Estimates, from a fitted model

Specification: ML-estimated melting point of IrGe2, 1400 kelvin
As a reference point, P4W2Se7S3 has an ML-estimated temperature of fusion of 802 K.
For the model, InLa gets an ML-estimated melting point of 1741 K.
> what's the room-temperature ML-estimated melting temperature of SnPt7 (Fm-3m)?
1534 K
The ML-estimated melting point T_m of SnTlTe2I5Br2 is generally given as 526 K.